Machine-learning estimates, not calculations

Crystal; Theory; Work of separation [J/m²]
tetragonal FeNi(001) deposited on trigonal Ag2F(01-11); ML-predicted r²SCAN+rVV10; 2.43